{"compound": "R-3m NaLuS2(10-14) on P42/nmc HfO2(100)", "method": "ML-r²SCAN+rVV10 with HSE06 band edges", "valence band lineup (NaLuS2 measured from HfO2) [eV]": 2.14}
{"compound": "cubic Rb2O (rubidium oxide)", "space_group": "Fm-3m", "method": "ML-r²SCAN0", "remark": "without LO-TO splitting", "top zone-centre optical mode [1/cm]": 200}
{"compound": "monoclinic Zr2PdPt", "space_group": "P2_1/m", "system": "(10-1) surface", "method": "ML-BEEF-vdW, on RPBE's structures", "O adsorption energy (BEEF-vdW) [eV]": -2.17}
{"compound": "rhombohedral V3S4 (trivanadium tetrasulfide)", "space_group": "R-3", "system": "V and S on each other's sites, charge: 0", "method": "ML-r2SCAN", "formation energy of a pair of neighbouring anti-site defects [eV]": 7.06}